A fitted model's guesses for real and hypothetical materials (not first-principles results):

At the ML-r2SCAN+rVV10 level, amorphous tellurium bismuth niobium oxide (Bi/(Te+Bi+Nb) = 0.21, Nb/(Te+Bi+Nb) = 0.13) (remark: a learned potential made the glass) shows a formation energy per atom of -1.42 eV atom⁻¹.